Surrogate-model predictions

surrogate r2SCAN+rVV10 predicts that hexagonal CdS(11-20) on top of KI(110) has a work of separation (WoS) of 0.3 J/m^2.
surrogate r2SCAN+rVV10 gives I4/mcm AgAuF4(100) on Pm-3m KMgH3(100) a work of separation (WoS) of 0.93 J/m^2.
surrogate r2SCAN+rVV10 gives Mo(110) on top of ZrB2(10-11) a work of separation (WoS) of 4.72 J/m^2.
surrogate r2SCAN+rVV10 gives MoP2(021) on top of Mg(0001) a work of separation (WoS) of 1.9 J/m^2.
surrogate r2SCAN+rVV10 gives CaTe(100) on top of SrIn2O4(001) a work of separation (WoS) of 0.91 J/m^2.
surrogate r2SCAN+rVV10 gives Pnma SrRuO3(100) on R-3 CaPdF6(01-12) (remark: this method failed a lab check: work of separation) a work of separation (WoS) of 2.97 J/m^2.
surrogate r2SCAN+rVV10 predicts that Pd20Te7(11-20) on top of La2BiO2(101) has a work of separation (WoS) of 1.49 J/m^2.
surrogate r2SCAN+rVV10 predicts that P42/ncm AuI(001) on Fm-3m MgO(100) has a work of separation (WoS) of 0.3 J/m^2.
surrogate r2SCAN+rVV10 gives Pnma Ir2Si(100) on Pm-3m Ba3SnO(110) a work of separation (WoS) of 2.21 J/m^2.
surrogate r2SCAN+rVV10 gives P-6m2 WC(10-10) on F-43m ZnSe(110) (remark: this method failed a lab check: work of separation) a work of separation (WoS) of 0.88 J/m^2.
surrogate r2SCAN+rVV10 gives I-42m Cu2CdGeSe4(001) on P63/mmc SrCuAs(10-10) a work of separation (WoS) of 0.85 J/m^2.
surrogate r2SCAN+rVV10 gives Pd4S(100) on top of SnSe2(0001) (remark: this method failed a lab check: work of separation) a work of separation (WoS) of 1.56 J/m^2.
surrogate r2SCAN+rVV10 gives RuAl(100) on top of Ca(100) a work of separation (WoS) of 2.86 J/m^2.
surrogate r2SCAN+rVV10 gives C2/m Nb6C5(110) on Im-3m Fe(111) a work of separation (WoS) of 4.32 J/m^2.
surrogate r2SCAN+rVV10 predicts that La2BiO2(101) on top of PtCoO2(0001) has a work of separation (WoS) of 3.27 J/m^2.
surrogate r2SCAN+rVV10 gives Ge4As2Te7(0001) on top of KErS2(0001) a work of separation (WoS) of 0.27 J/m^2.
surrogate r2SCAN+rVV10 gives SrTe(100) on top of BAsO4(100) a work of separation (WoS) of 0.41 J/m^2.
surrogate r2SCAN+rVV10 predicts that Zr2Ni(110) on top of RaF2(111) (remark: this method failed a lab check: work of separation) has a work of separation (WoS) of 1.05 J/m^2.
surrogate r2SCAN+rVV10 gives Au(100) on top of SrPd2(100) a work of separation (WoS) of 2.59 J/m^2.
surrogate r2SCAN+rVV10 predicts that monoclinic MoO2(10-1) on top of Bi(01-12) has a work of separation (WoS) of 0.48 J/m^2.
surrogate r2SCAN+rVV10 gives HfB2(11-20) on top of LaRh2(100) a work of separation (WoS) of 4 J/m^2.
surrogate r2SCAN+rVV10 gives CuAl2(211) on top of Cs(100) a work of separation (WoS) of 0.93 J/m^2.
surrogate r2SCAN+rVV10 gives Nb(110) on top of RbDyS2(0001) (remark: this method failed a lab check: work of separation) a work of separation (WoS) of 0.27 J/m^2.
surrogate r2SCAN+rVV10 gives Pm-3m HfIr3(110) on R-3m RbLuSe2(11-20) (remark: this method failed a lab check: work of separation) a work of separation (WoS) of 1.64 J/m^2.
surrogate r2SCAN+rVV10 gives I4/mmm HfH2(101) on C2/m NbTe2(20-1) a work of separation (WoS) of 0.95 J/m^2.
surrogate r2SCAN+rVV10 gives P63/mmc Cr2AlC(0001) on P63/mmc Co(10-11) a work of separation (WoS) of 5.59 J/m^2.
surrogate r2SCAN+rVV10 gives RbCl(110) on top of cubic GaN(110) a work of separation (WoS) of 0.7 J/m^2.
surrogate r2SCAN+rVV10 predicts that RuO2(100) on top of LaRh(010) has a work of separation (WoS) of 2.64 J/m^2.
surrogate r2SCAN+rVV10 predicts that CuAu(101)/W2C(111) (ζ-Fe2N type) (remark: this method has passed no lab check, and failed one on pairs that react) has an interfacial cleavage energy of 2.97 J/m^2.
surrogate r2SCAN+rVV10 gives Cu(100) on top of Co3O4(100) (remark: this method failed a lab check: work of separation) a work of separation (WoS) of 2.53 J/m^2.
surrogate r2SCAN+rVV10 predicts that TiC(100) on top of VH2(111) has a work of separation (WoS) of 2.17 J/m^2.
surrogate r2SCAN+rVV10 gives CuZn(110)/YB6(111) (calcium hexaboride type) (remark: this method has passed no lab check, and failed one on pairs that react) an interfacial cleavage energy of 1.76 J/m^2.